orthorhombic K₄Zn₂SnSi [Amm2] by ML-HSE06 => predicted band gap 0.7 eV
(101̄2) hexagonal ordered Hf₀.₅Ti₀.₅N surface [P6₃/mmc] by ML-r2SCAN => surface energy per unit area 2.1 J m-2
monoclinic PdSe₂O₅ [C2/c], substitutional erbium on the palladium site by ML-r2SCAN+rVV10 with HSE06 band edges (remark: further charges may be stable; 4f levels left out) => charge-state transition level (0/+) referenced to the VBM 1.9 eV
amorphous Si41Hf36Ge23 oxide by ML-r2SCAN+rVV10 (remark: a learned potential made the glass) => tensile modulus 76 GPa
bcc Nb(110)/rhombohedral CaPtF₆(011̄2) interface by ML-r2SCAN+rVV10 (remark: this method failed a lab check) => work of separation 5.3 J m-2
LiTaN2 [P4/mmm], (110) surface by ML-r2SCAN+rVV10 => electron work function 4.0 eV
tetragonal NaB₃ [P4/mbm], substitutional platinum on the sodium site by an ML model of the study of a defect (r2SCAN, against HSE06's band edges) (remark: further charges may be stable) => ΔEf of the defect at midgap under optimal growth conditions for its formation 2.5 eV
P63/mmc Hf(0001) on P-4m2 Ga2AsP(001) [zincblende (100)], fit 4 by ML-r2SCAN+rVV10 with HSE06 band edges (remark: this method failed a lab check) => electron Schottky barrier 1.1 eV